Machine-learning estimates, not calculations

| Formula | Space group | System | Theory | Remark | Result |
|---|---|---|---|---|---|
| monoclinic HfO2 | P21/c | nearest-neighbor pair of substitutional La on the Hf sublattice and a F_O substitution | surrogate HSE06 | - | complex binding energy for total charge -2 0.54 eV |
| wurtzite GaN | P63mc | B on Ga's site next to Sr on Ga's site | ML-estimated HSE06 | shallow levels aren't counted | CBM-referenced depth of ε(+1/0) 2.9 eV |
| 4H-SiC | - | Zn interstitial in the +1 charge state | ML-estimated r2SCAN | - | rate-limiting migration barrier 1.17 eV |